Learned estimates of DFT results for known or invented materials (not first-principles results)

According to ML-r2SCAN, TiZn3 [Fm-3m] has a direction-averaged coefficient of linear thermal expansion (CLTE) at 300 K of 14.9 ×10⁻⁶ K⁻¹. According to ML-r2SCAN, quasi-harmonic to first order, ZnGeTeO6 [P312] has a mean linear thermal expansion coefficient at 300 K from r2SCAN of 8.8 ×10⁻⁶ K⁻¹. According to ML-r2SCAN, Cr3AlC4 [Pm-3m] has a direction-averaged coefficient of linear thermal expansion (CLTE) at 300 K of 7.6 ×10⁻⁶ K⁻¹. At the ML-r2SCAN, quasi-harmonic to first order level, TiZn3Mg3 [R-3m] shows a mean linear thermal expansion coefficient at 300 K from r2SCAN of 17.1 ×10⁻⁶ K⁻¹.